Estimated by a model fitted to DFT

Formula	Theory	Work of separation W_sep [J m⁻²]
hexagonal WC(10-10) with a cubic V3Sb(111) overlayer	ML-estimated r2SCAN+rVV10	4.5
tetragonal CuAu(101) with a rutile IrO2(100) overlayer	ML-estimated r2SCAN+rVV10	1.8
monoclinic TaTe2(20-1) with a hexagonal Ti2AlC(0001) overlayer	ML-estimated r2SCAN+rVV10	2.3
cubic YMg(110) with a hexagonal NbB2(0001) overlayer	ML-estimated r2SCAN+rVV10	4.1